Calculated results with some random noise added

formula  symmetry  case  theory  remark  result
α-Al<sub>2</sub>O<sub>3</sub>  -  defect pair of an O monovacancy and an O monovacancy  approximate HSE06  -  (-1/-2) level relative to the valence band maximum 7.66 eV
4H-CSi  -  defect pair of F in an interstitial position and substitutional B on the C site  approximate HSE06  -  (+1/0) level relative to the valence band maximum 0.7 eV
baddeleyite (O<sub>2</sub>Zr)  -  defect pair of an O monovacancy and substitutional Hf on the Zr site  approximate HSE06  at or just beyond a band edge in HSE06  (-1/-2) level relative to the valence band maximum 5.24 eV
monoclinic HfO<sub>2</sub>  P2<sub>1</sub>/c, no. 14  defect pair of substitutional S on the O site and substitutional C on the O site  approximate HSE06  a level of C_O–S_O may be missing  (0/-2) level relative to the valence band maximum 3.72 eV
zinc-blende GaAs  F-43m  Ga on As's site  approximate HSE06  -  (0/-1) level relative to the valence band maximum 0.43 eV
Si  -  defect pair of a Te substitutional and a Bi substitutional  approximate HSE06  -  (+3/+1) level relative to the valence band maximum 0.33 eV
sinoite (N<sub>2</sub>OSi<sub>2</sub>)  -  defect pair of a Si monovacancy and a N monovacancy  approximate HSE06  v_N–v_Si can rearrange into a lower defect  (+1/0) level relative to the valence band maximum 0.74 eV
aluminum arsenide (AlAs)  -  defect pair of an Al monovacancy and substitutional Te on the As site  approximate HSE06  -  (+1/0) level relative to the valence band maximum -0.25 eV
α-quartz O<sub>2</sub>Si  P3<sub>2</sub>21, no. 154  defect pair of substitutional C on the O site and substitutional As on the Si site  approximate HSE06  As_Si–C_O(-3) has rearranged away from the named sites; the host may rearrange around As_Si–C_O(-3); As_Si–C_O(-3) may not be converged; As_Si–C_O can rearrange into a lower defect  (-1/-3) level relative to the valence band maximum 7.16 eV
wurtzite GaN  P63mc  vacancy of Ga next to interstitial F  approximate HSE06  v_Ga–F_i can rearrange into a lower defect  (-1/-2) level relative to the valence band maximum 1.91 eV
rhombohedral LaAlO3  R-3c  N on O's site next to a vacancy of Al  approximate HSE06  -  (+2/+1) level relative to the valence band maximum 2 eV
aluminum nitride (AlN)  -  defect pair of substitutional Hf on the Al site and substitutional C on the N site  approximate HSE06  -  (+3/+1) level relative to the valence band maximum 0.06 eV
β-Ga<sub>2</sub>O<sub>3</sub>  -  defect pair of substitutional F on the O site and substitutional F on the O site  approximate HSE06  at or just beyond a band edge in HSE06  (+2/0) level relative to the valence band maximum 4.41 eV
α-quartz GeO2  P3121  P on Ge's site next to a vacancy of Ge  approximate HSE06  the host may rearrange around P_Ge–v_Ge(0); P_Ge–v_Ge can rearrange into a lower defect  (0/-1) level relative to the valence band maximum 3.77 eV
C-type O<sub>3</sub>Sc<sub>2</sub>  -  defect pair of an O monovacancy and an O monovacancy  approximate HSE06  -  (0/-1) level relative to the valence band maximum 5 eV